Crystal & Space group & Case & Method & Remark & Result \\
\hline
lithium barium lutetium sulfide (LiBaLuS₃) & #63 & - & ML-r2SCAN & - & ε_s 13.7 \\
Al₂Ge₂O₇ (111̄) & #15 & - & ML-r²SCAN+rVV10 & - & valence band maximum below the vacuum level 8.14 eV \\
SrCSi₃O₉ & #188 & - & ML-r2SCAN & without LO-TO splitting & highest phonon wavenumber at q = 0 (without LO–TO splitting) 1390 cm⁻¹ \\
I4̄3m Ca₄Al₆O₁₃(100)/Pnma BaCeO₃(010) heterojunction & - & - & ML-r²SCAN+rVV10 with HSE06 band edges & - & valence band lineup (Ca₄Al₆O₁₃ measured from BaCeO₃) -1.04 eV \\
NaTbGeO₄ & #20 & - & ML-HSE06 & 4f levels left out & predicted E_gap 5.56 eV \\
strontium titanium oxide (SrTiO₃) & #166 & (101̄10) slab, from the bulk band edges & ML-r2SCAN & - & valence band maximum below the vacuum level 6.33 eV \\
Pnma LaAsTe(100) grown on R3̄m PtTe(0001) & - & - & ML-r²SCAN+rVV10 & this method failed a lab check & separation work 0.77 J/m² \\
amorphous Sb26Ge9Te32S33 & - & - & ML-r²SCAN+D3 & a learned potential made the glass & per-atom formation energy -0.12 eV/atom \\
Sn(100) on Si-ended La2SiO5(010) (X1 oxyorthosilicate structure) & - & - & ML-r²SCAN+rVV10 with HSE06 band edges & - & Schottky barrier Φ_n 2.24 eV \\
InGaP₂(001) covered by Mo & - & - & ML-r2SCAN & - & interface energy 0.72 J/m² \\
In0.5625Al0.0625Ga0.375As/In0.25Al0.4375Ga0.3125As0.8125P0.1875 on GaSb(001) & - & - & ML-HSE06 + SOC & this method failed a lab check & valence band lineup (In₀.₅₆₂₅Al₀.₀₆₂₅Ga₀.₃₇₅As measured from In₀.₂₅Al₀.₄₃₇₅Ga₀.₃₁₂₅As₀.₈₁₂₅P₀.₁₈₇₅) 0.09 eV \\
barium selenide (BaSe₃) & #17 & (210) slab, from the bulk band edges & ML-HSE06 & - & valence band maximum below the vacuum level 5.27 eV \\
Tb-Ga-Sn compound TbGa₂Sn₂ & #164 & (101̄2) slab & ML-r2SCAN & - & E_surf 0.52 J/m² \\
niobium silicide (Nb₂Si₃) & #129 & (110) slab & ML-r²SCAN+rVV10 & - & work function Φ 4.15 eV \\
melt-quenched amorphous Al₀.₃₆La₀.₂₇P₀.₂₅Hf₀.₁₂O₁.₈₁ & - & - & ML-r²SCAN+rVV10 & a learned potential made the glass & volumetric mass density 4.72 g/cm3 \\
F4̄3m BN(100)/R3̄m CuAlO₂(011̄2) heterojunction & - & - & ML-r²SCAN+rVV10 with HSE06 band edges & - & valence band lineup (BN measured from CuAlO₂) -0.20 eV \\